{"compound": "Ca4 Rh4 Th1 Y45", "space_group": "P6_3/mmc, No. 194", "method": "ML-r2SCAN", "reflectance (450 nm) [%]": 53}
{"compound": "Ca1 La2 Se3", "space_group": "Immm, No. 71", "method": "ML-r2SCAN", "reflectance (450 nm) [%]": 10}